Surrogate-model predictions

Calculations on interstitially diffusing Re in the +2 charge state in 3C-SiC with ML-predicted r2SCAN yield a migration enthalpy of 2.01 eV.

Calculations on Fe migration by the interstitial mechanism in ZnO [P63mc] (wurtzite, charge 0) with ML-estimated r2SCAN yield a migration enthalpy of 0.71 eV.

With estimated r2SCAN, we obtain for iron migration by the interstitial mechanism in HfO2 [Pca21] (polar orthorhombic, charge +3) a migration barrier of 2.87 eV.